Formula; Symmetry; Method; ε″ (interband, 2 eV)
orthorhombic SrMg5; Pmmn, orthorhombic; ML-r²SCAN; 11.9
monoclinic Zn5Ni2Lu4; P2/m, monoclinic; ML-r²SCAN; 13.5
orthorhombic Au3CuBi2; Cmmm, orthorhombic; ML-r²SCAN; 21.7
orthorhombic Zn2Be5ULa9Si6; Cmcm, orthorhombic; ML-r²SCAN; 19.0
orthorhombic In5Mg6Hf; Cmmm, orthorhombic; ML-r²SCAN; 30.6
ScW; P4/nmm; ML-r²SCAN; 20.5
tetragonal ordered HfMg0.25Zn0.75; P4/mmm, tetragonal; ML-r²SCAN; 25.4
orthorhombic Pd5Fe15Ga9Mg3; Cmmm, orthorhombic; ML-r²SCAN; 17.5
Zr3Ru3Pt2P; P-62m; ML-r²SCAN; 26.4
orthorhombic Sr5Mg5Ga4Sb10Ir6; Amm2, orthorhombic; ML-r²SCAN; 12.5
hexagonal AgPt2Ho; P6_3/mmc, hexagonal; ML-r²SCAN; 19.4
ZrPTe; Immm; ML-r²SCAN; 10.2